Estimated by a model fitted to DFT

The Ba_Hf-V_Hf pair in monoclinic HfO2 was studied in surrogate HSE06 (remark: shallow levels aren't counted), where its position of the -4/-6 level above the VBM equals 3.08 eV.
The S_C-Sc_C complex in 4H-SiC was studied in estimated HSE06 (remark: shallow levels aren't counted), where its transition level for +1/0 relative to the VBM equals 2.94 eV.
The Ge_Al-Mn_i pair in 2H-AlN was studied in estimated HSE06 (remark: shallow levels aren't counted), where its +4/+3 charge-state transition energy above the VBM equals 0.18 eV.
La incorporated on the Al sublattice adjacent to an interstitial vanadium atom in alpha-aluminum(III) oxide [R3̄c] was studied in ML-predicted HSE06 (remark: shallow levels aren't counted), where its transition level above valence band (+2/+1) equals 4.18 eV.
Within estimated HSE06, an interstitial C atom and S occupying one O site on neighbouring sites in baddeleyite (ZrO2) (remark: shallow levels aren't counted) is found to have a transition level above valence band (+4/+1) of 2.87 eV.
A complex of a Cu interstitial and an O atom at an interstitial site in silicon was studied in estimated HSE06 (remark: shallow levels aren't counted), where its ε(+1/0) above the valence band maximum equals 1.07 eV.